Within ML-r²SCAN, Ca3Mg3AuN5 (P6_3/mcm, no. 193) is found to have a highest longitudinal-optic (LO) polar mode frequency of 694 cm⁻¹.
Within ML-r2SCAN+rVV10 and r2SCAN, Fr4Cs6Pt15 (Cmc21) is found to have a highest longitudinal-optic (LO) polar mode frequency of 192 cm⁻¹.
Ca4N2S (Cmcm, no. 63) was studied in ML-r²SCAN, where its highest longitudinal-optic (LO) polar mode frequency equals 537 cm⁻¹.
Within ML-r2SCAN+rVV10 and r2SCAN, Na3VSe4 (Fddd) is found to have a highest longitudinal-optic (LO) polar mode frequency of 381 cm⁻¹.
Within ML-r2SCAN+rVV10 and r2SCAN, BaSrSSe (R3m, no. 160) is found to have a highest longitudinal-optic (LO) polar mode frequency of 250 cm⁻¹.
Within ML-r2SCAN and r2SCAN+rVV10, BaSnTe2 (P2_1/c, no. 14) is found to have a highest longitudinal-optic (LO) polar mode frequency of 156 cm⁻¹.
Within ML-r²SCAN, beta-K2SO4-type dirubidium molybdate is found to have a highest longitudinal-optic (LO) polar mode frequency of 912 cm⁻¹.
PAgSe2 (P212121) was studied in ML-r²SCAN, where its highest longitudinal-optic (LO) polar mode frequency equals 420 cm⁻¹.
Within ML-r2SCAN+U+rVV10 and HSE06, Sn(SeH3)2C2O4 (C2/c) is found to have a highest longitudinal-optic (LO) polar mode frequency of 3524 cm⁻¹.
Within ML-r2SCAN+rVV10 and r2SCAN, Hf3Cu2Te4Se15 (P2/m, no. 10) is found to have a highest longitudinal-optic (LO) polar mode frequency of 246 cm⁻¹.
Ba7Si8O22(O2) (C2/m, no. 12) was studied in ML-r²SCAN, where its highest longitudinal-optic (LO) polar mode frequency equals 1173 cm⁻¹.
Within ML-r2SCAN+rVV10 and HSE06, RhClF2 (Immm, no. 71) is found to have a highest longitudinal-optic (LO) polar mode frequency of 594 cm⁻¹.